Estimated by a model fitted to DFT

{"formula": "4H-SiC", "sg": "P63mc", "case": "nearest-neighbour pair of an extra Fe atom between lattice sites and As substituting for Si", "xc": "ML-predicted HSE06", "pair binding energy at total charge +1 [eV]": 0.05}